* BL ScPS4: ML-r²SCAN+rVV10 (remark: this method failed a lab check) work of adhesion (W_ad) 0.229 J m-2
* BL NiBr2: ML-r²SCAN+rVV10 (remark: this method failed a lab check) work of adhesion (W_ad) 0.220 J m-2
* BL TaFeSe3: ML-r²SCAN+rVV10 (remark: this method failed a lab check) work of adhesion (W_ad) 0.315 J m-2
* BL Ta2AsS2: ML-r²SCAN+rVV10 (remark: this method failed a lab check) work of adhesion (W_ad) 0.385 J m-2